{"compound": "SrRuF6", "space_group": "P-1", "method": "ML-HSE06 hybrid DFT", "estimated band gap [eV]": 2.50}
{"compound": "hexagonal LaSiIn", "space_group": "P-62m, #189", "method": "ML-r2SCAN meta-GGA", "phonon-limited resistivity at 300 K [μΩ cm]": 66}
{"compound": "orthorhombic Ti5InAuS7", "space_group": "Imma, #74", "method": "ML-optB86b-vdW", "estimated band gap [eV]": 0.00}
{"compound": "orthorhombic YMg3Ga3P2Rh2", "space_group": "Cmmm, #65", "method": "ML-r2SCAN meta-GGA", "shear modulus [GPa]": 46.6}
{"compound": "triclinic Ca7Zr2ZnO12", "space_group": "P1, #1", "system": "at a temperature of 300 K", "method": "ML-r2SCAN meta-GGA", "isotopically pure lattice thermal conductivity [W/(m K)]": 2.26}
{"compound": "β-(Al0.75Ga0.25)2O3/β-Ga2O3 interface grown on β-Ga2O3(−201)", "method": "an ML model of a dielectric-dependent hybrid with spin–orbit coupling", "remark": "this method failed a lab check", "hole barrier from the first layer into the second [eV]": -0.35}
{"compound": "monoclinic Bi2Se3", "space_group": "P21/c, #14", "system": "Se vacancy (Vac_Se) diffusion, ion charge: -2, path: the easiest", "method": "ML-r2SCAN on a learned potential's paths", "migration barrier [eV]": 0.84}
{"compound": "Ce(001) bonded to Ti-terminated Mn5Si3-structured Ti5Si3(0001)", "method": "ML-r2SCAN+rVV10", "remark": "this method failed a lab check", "work of separation [J/m²]": 2.73}
{"compound": "cubic CdS(100)/tetragonal InGaP2(100) [zincblende (110)], fit 2", "method": "ML-r2SCAN+rVV10", "remark": "this method failed a lab check", "work of separation [J/m²]": 1.01}
{"compound": "hexagonal LaCuGe", "space_group": "P-6m2, #187", "system": "(10-11) slab", "method": "ML-r2SCAN meta-GGA", "work function [eV]": 3.11}
{"compound": "monoclinic C16H12F4N2", "space_group": "P21/c, #14", "system": "(100) slab, from the bulk band edges", "method": "ML-HSE06 hybrid DFT", "ionization energy [eV]": 6.14}
{"compound": "Sn4Cu2Au3Bi", "space_group": "I4/mmm", "method": "ML-r2SCAN+rVV10", "shear modulus [GPa]": 19.3}